Compound  Space group  Method  Remark  Result
amorphous N oxide  -  ML-r²SCAN+rVV10  a learned potential made the glass  Young's modulus 37.0 GPa
orthorhombic Ag₂BaSnSe₄(001) covered by chalcopyrite CaGeN₂(110)  -  ML-r²SCAN+rVV10 with HSE06 band edges  -  valence offset (film less substrate) -1.32 eV
Sr2SiTePt2S7  P21/c  ML-DFT-r2SCAN  without LO-TO splitting  highest zone-center phonon frequency 560 cm-1
Au<sub>4</sub>Ag<sub>2</sub>Pd<sub>3</sub>  C2/m  ML-DFT-r2SCAN  -  plasma frequency 5.92 eV